Predictions of a model fitted to DFT for materials that may not exist:

Calculations on Br in Cu at 550 K with ML-r2SCAN meta-GGA yield a ΔG_seg at grain boundaries of -1.14 eV.
With ML-r2SCAN meta-GGA, we obtain for a neutral vacancy on the Pd sublattice (V_{Pd}) in AlPdMn [P4/mmm] (under palladium-rich conditions) a ΔEf of 1.90 eV.
With ML-HSE06 hybrid DFT, we obtain for CdAsSe [C2/m] an estimated electronic band gap of 0.57 eV.
With ML-r2SCAN meta-GGA, we obtain for Sn₈Mn₇IrMg₈ [Pmn2₁] a bulk modulus of 60 GPa.
With ML-r2SCAN+U, we obtain for Mn₈Ti₃Mg₃O₂₃ [Pmn2₁] a shear elastic modulus of 67 GPa.
With ML-r2SCAN+rVV10 with HSE06 band edges, we obtain for WS₂ (0001) grown on CaP (10-10) a valence band discontinuity ΔEv (positive if higher in WS₂) of -0.80 eV.
Calculations on In₄ZrBa [C2/m] with ML-r2SCAN meta-GGA yield an E_form of -0.43 eV atom⁻¹.
Calculations on LiKH₆S₂O₁₀ [Pmc2₁] with ML-r2SCAN meta-GGA yield an electron effective mass m* of 0.56 mₑ.